This document contains no calculations or measurements, only machine-learned estimates of what each named method would give. Some random noise has been added.

What does ML-HSE06 give for the binding energy (energy released when two neutral defects form a neutral pair) of the V_As defect adjacent to the Ta interstitial in zinc-blende GaAs? 2.72 eV.
In ML-HSE06, the defect-defect binding energy associated with F on the Te sublattice in the first coordination shell of C occupying one Te site in zinc-blende ZnTe (remark: all defects neutral) is 1.96 eV.
Checked the ML-HSE06 neutral complex binding energy for the 1NN complex of a vacancy on the O sublattice with a single Ta atom replacing Hf in hafnon, HfSiO4 and got -0.2 eV.
The ML-HSE06 functional places the pair binding energy for WS2 (P63/mmc) with a single P atom replacing S sitting right next to Zr at an interstitial site (remark: all defects neutral) at about 2.2 eV.
[ML-HSE06] The neutral-state binding energy for the 1NN complex of the C interstitial with C at a site normally held by Si in α-quartz SiO2 is 1.7 eV.
With ML-HSE06, the pair binding energy (neutral charge states, negative if unbound) for a pair of adjacent defects in SnO comprising one Si atom in place of a host O atom and the Ru_i defect is 2.3 eV.
The ML-HSE06 functional places the pair binding energy for the nearest-neighbour configuration of the Co-on-Sr substitution and an interstitial F atom in SrTiO3 (remark: all defects neutral) at 4.5 eV.
With exchange and correlation described by ML-HSE06, the binding energy for Sb on the O sublattice next to the Si_Sc substitutional defect in bixbyite Sc2O3 (remark: all defects neutral) is 3.91 eV.
